Machine-learned estimates follow: all values approximate what the named method would give, and none is a calculation or measurement. Some random noise has been added.

For a defect pair in SiGe, ordered as zinc blende (the real alloy is random) with the S_i defect next to Sc at a site normally held by Si (remark: all defects neutral), the estimated HSE06 pair binding energy is about 1.8 eV.
The pair binding energy (neutral charge states, negative if unbound) obtained with estimated HSE06 for a pair of adjacent defects in SiGe (F-43m) comprising a single Sr atom replacing Ge and Sc substituting for Si is 2.51 eV.
Going by estimated HSE06, the stepwise interstitial binding energy for the Cr_i defect attached to the Sb3V complex in Ge (remark: all defects neutral) should be 1.8 eV.
Note that the estimated HSE06 complex binding energy (sum of the two neutral formation energies minus that of the neutral pair) for the first-neighbour pair formed by a single Ge atom replacing Mg and the V_O defect in rock-salt MgO is 1.44 eV.
When a single Mg atom replacing Si next to Ba occupying one Si site in β-Si3N4 is treated with estimated HSE06, the binding energy (neutral pair relative to its separate neutral parts, positive if bound) is -0.5 eV.
Next is an interstitial Pt atom located at the Si(001)/amorphous B0.9Hf0.1O1.55 boundary (remark: an idealized interface; a learned potential made the glass), where estimated r2SCAN puts the best-site segregation energy at -0.67 eV.
The estimated HSE06 functional places the binding energy (drop in energy from two distant neutral defects to one neutral pair) for Mn occupying one Ga site in the first coordination shell of a single O vacancy in β-Ga2O3 at -0.53 eV.
Method: estimated HSE06; property: neutral-state binding energy; structure: substitutional Cr on the Si site in the first coordination shell of one C atom in an interstitial position in SiGe, ordered as zinc blende (the real alloy is random); value: 2.4 eV.
In the estimated r2SCAN description of the As-on-Si substitution at the interface of V3Ge on SiGe(001) (remark: an idealized interface), the segregation energy is -1.2 eV.
Checked the estimated r2SCAN segregation energy (energy change on moving the dopant from inside the semiconductor to its most stable interface site) for O at an interstitial site at the junction of La and Si(110) (remark: an idealized interface) and got -2.2 eV.
System: a layer of Pt(001) on a substrate of C54-type TiSi2(001) with 1.07 ML of B sandwiched between them (remark: not checked against measurements); functional: estimated r2SCAN; work of separation after relaxation: about 2.1 J/m2.
The estimated HSE06 data give the neutral binding energy (referenced to the two isolated neutral defects, positive if pairing is favoured) for the Hf monovacancy in HfO2 (Pca21) after capturing interstitial Fe as 8.8 eV.
Within estimated r2SCAN+rVV10, the relaxed adhesion energy (work per area to split the interface, minimized over which surface keeps the impurity) for CuAu(101) in contact with C49-type TiSi2(010) across an interface containing 0.80 ML of Ti (remark: this method has passed no lab check, and failed one on pairs that react) comes to 3.9 J/m².
For the first-neighbour pair formed by a single Mo interstitial and the O_Ge substitutional defect in germanium, the estimated HSE06 binding energy (neutral pair relative to its separate neutral parts, positive if bound) is 2.62 eV.
The predicted neutral-pair binding energy for a defect pair in Si with a vacancy next to one Ag atom in place of a host Si atom, using estimated HSE06, is 2.16 eV.
Within estimated HSE06, the neutral-state binding energy for a substitutional O atom immediately neighbouring an interstitial Mn atom in germanium comes to about 3.0 eV.
